Machine-learning estimates, not calculations

Crystal & Symmetry & System & Theory & Result \\
\hline
AlN & P63mc & P_int, q = +3, wurtzite & surrogate r2SCAN & migration barrier 1.46 eV \\
ZnTe & - & substitutional Sc on the Zn sublattice diffusing with a Zn vacancy [-1], zinc-blende & estimated r2SCAN & migration energy 1.34 eV \\